Machine-learning estimates, not calculations

Zr2InN(0001) (P63/mmc)/GaSe(0001) (P-6m2) junction by surrogate r2SCAN+rVV10 (remark: this method failed a lab check: work of separation) => work of separation 1.59 J/m²
Pm-3n W(110) on I4/mcm Ir3Si(001) by surrogate r2SCAN+rVV10 => work of separation 6.02 J/m²
Cr3C2(100) (Pnma)/Ag2F(10-10) (P-3m1) junction by surrogate r2SCAN+rVV10 => work of separation 2.77 J/m²
SrMg2N2(10-11) (P-3m1)/BaGeF6(10-10) (R-3m) junction by surrogate r2SCAN+rVV10 => work of separation 0.51 J/m²
GeTe(110) (Fm-3m)/Cu2O(110) (Pn-3m) junction by surrogate r2SCAN+rVV10 => work of separation 1.29 J/m²
SrSnO3(010) (Pnma)/CrN(100) (Fm-3m) junction by surrogate r2SCAN+rVV10 => work of separation 3.2 J/m²
DyH2(110) (Fm-3m)/CoPt(100) (P4/mmm) junction by surrogate r2SCAN+rVV10 => work of separation 3.36 J/m²
Bi(0001)/SnO2(101) stack by surrogate r2SCAN+rVV10 (remark: this method failed a lab check: a work of adhesion's change between two substrates) => work of separation 0.68 J/m²
P63/mmc Ti3SiC2(0001) on I41/amd TaBO4(110) by surrogate r2SCAN+rVV10 (remark: this method failed a lab check: work of separation) => work of separation 3.59 J/m²
IrO2(100) (P42/mnm)/TmAu(110) (Pm-3m) junction by surrogate r2SCAN+rVV10 => work of separation 4.14 J/m²
Nb2B3(010) (Cmcm)/Tm(0001) (P63/mmc) junction by surrogate r2SCAN+rVV10 => work of separation 3.53 J/m²
P-3m1 BaMg2Bi2(0001) on R-3c Al2O3(0001) by surrogate r2SCAN+rVV10 => work of separation 2.11 J/m²
Fm-3m Rh(110) on C2/m Pt3Si(110) by surrogate r2SCAN+rVV10 => work of separation 3.97 J/m²
Hf2S(0001) (P63/mmc)/Ni3S2(10-11) (R32) junction by surrogate r2SCAN+rVV10 => work of separation 3.77 J/m²
NiAs(10-11) (P63/mmc)/GaSb(110) (F-43m) junction by surrogate r2SCAN+rVV10 (remark: this method failed a lab check: work of separation) => work of separation 1.25 J/m²
I4/mmm Pt2Si(112) on Pm-3m TbZn(110) by surrogate r2SCAN+rVV10 => work of separation 3.25 J/m²
Pm-3n V3Si(100) on Pnma GeSe(100) by surrogate r2SCAN+rVV10 (remark: this method failed a lab check: work of separation) => work of separation 2.46 J/m²
Nb(110)/VB(101) stack by surrogate r2SCAN+rVV10 (remark: this method has passed no lab check, and failed one on pairs that react) => work of separation 4.67 J/m²
P6/mmm HfB2(10-11) on Cc Cu2SiS3(010) by surrogate r2SCAN+rVV10 (remark: this method failed a lab check: work of separation) => work of separation 1.89 J/m²
P63/mcm Ti5Si3(10-10) on P213 PtAl(100) by surrogate r2SCAN+rVV10 => work of separation 3.61 J/m²
Y5Si3(0001) (P63/mcm)/GeTe(111) (Fm-3m) junction by surrogate r2SCAN+rVV10 (remark: this method failed a lab check: work of separation) => work of separation 2.37 J/m²
Ni3Ge(111) (Pm-3m)/GaSe(0001) (P63/mmc) junction by surrogate r2SCAN+rVV10 (remark: this method failed a lab check: work of separation) => work of separation 0.62 J/m²
W(100) (Pm-3n)/ErAs(100) (Fm-3m) junction by surrogate r2SCAN+rVV10 => work of separation 2.64 J/m²
Hf3AlN(010) (Cmcm)/RbCl(110) (Fm-3m) junction by surrogate r2SCAN+rVV10 (remark: this method failed a lab check: work of separation) => work of separation 0.77 J/m²